These calculated values have been blurred a little, so none is exact

baddeleyite-type HfO2, strontium-for-hafnium substitution adjacent to an aluminum-for-hafnium substitution (SrHf–AlHf) by approximate HSE06 (remark: the host may rearrange around Al_Hf–Sr_Hf(+1); a lower state of Al_Hf–Sr_Hf(+1) may be missing; the host may rearrange around Al_Hf–Sr_Hf(0)) -> (+/0) CTL above the VBM 0.7 eV
zircon-type HfSiO4, yttrium-for-hafnium substitution adjacent to a lanthanum-for-hafnium substitution (YHf–LaHf) by approximate HSE06 (remark: a lower state of La_Hf–Y_Hf(+1) may be missing) -> binding energy ((La_Hf–Y_Hf)^+ from La_Hf^+ + Y_Hf^0, energy released on pairing) 0.08 eV